compound	space group	system	theory	remark	result
trigonal ordered Be3As0.5P1.5	P-3m1	(0001) facet, from the bulk band edges	ML-HSE06	-	ionisation energy 4.62 eV
monoclinic zinc metaphosphate	C2/c	S(O) defect, in the growth that favours it most	ML-r2SCAN with HSE06 band edges	further charges may be stable	formation energy (E_F = E_g/2) 0.89 eV
RbNaHgF6	P312	-	ML-r2SCAN, quasi-harmonic to first order	-	mean linear thermal expansion coefficient at 300 K from r2SCAN 27.1 10⁻⁶/K
monoclinic Cs3Bi3Sb3Se10	Pm	-	ML-r2SCAN+rVV10	-	Drude plasma energy ħΩ_p 1.60 eV
YMnSi2	Immm	-	ML-r2SCAN	-	predicted VBM–CBM gap 0.00 eV
Dy2ZnS4	Pnma	Zn on Dy's site, in the growth that favours it most	ML-r2SCAN with HSE06 band edges	further charges may be stable	formation energy (E_F = E_g/2) 0.75 eV
tetragonal ordered Rb0.5Na0.5NO3	I-42d	-	ML-r2SCAN	-	hole eff. mass 18.8 mₑ
orthorhombic Sc6Mn2Ag	Immm	(123) facet	ML-PBEsol	-	E_vac − E_F 3.46 eV
triclinic Ca5Au4Ge	P1	-	ML-r2SCAN	-	predicted VBM–CBM gap 0.00 eV
ZrTiIn2	I4/mmm	-	ML-r2SCAN	-	predicted VBM–CBM gap 0.00 eV
non-crystalline Sn–Ga–Ge–O (26.3 at.% Sn, 5.1 at.% Ga, 2.7 at.% Ge and 65.8 at.% O)	-	-	ML-r2SCAN	a learned potential made the glass	static k value 14.0
monoclinic Sr4MgFe2P3O16	C2	at 300 K	ML-r2SCAN+rVV10	-	lattice thermal conductivity without isotope scattering 1.48 W/(m K)
trigonal Ba2SnS3	P-3m1	(01-12) facet	ML-r2SCAN	-	surface energy 0.25 J m⁻²
KNbO3/PbTiO3 interface (substrate: LaAl0.5Sc0.5O3(001))	-	-	an ML model of a dielectric-dependent hybrid with spin–orbit coupling	this method failed a lab check	ΔE_v (KNbO3 relative to PbTiO3) -1.10 eV
AlSb0.6875As0.3125/AlSb0.9375As0.0625 interface (substrate: GaSb(001))	-	-	ML-HSE06 with spin–orbit coupling	this method failed a lab check	ΔE_v (AlAs0.3125Sb0.6875 relative to AlAs0.0625Sb0.9375) -0.07 eV
andalusite-structured Al2SiO5(101) covered by Ni(001)	-	-	ML-r2SCAN+rVV10	this method failed a lab check	W_sep 1.14 J m⁻²